{"compound": "CaP2Sr2", "space_group": "No. 72", "system": "Cr_Ca center, in the growth limit that most favours this defect", "method": "ML-r2SCAN+rVV10 with HSE06 band edges", "remark": "further charges may be stable", "formation energy with the Fermi level at midgap [eV]": 0.67}
{"compound": "Ti(0001)/LiCl(001) interface", "method": "ML-r2SCAN+rVV10", "remark": "this method failed a lab check", "ideal work of separation [J/m²]": 0.59}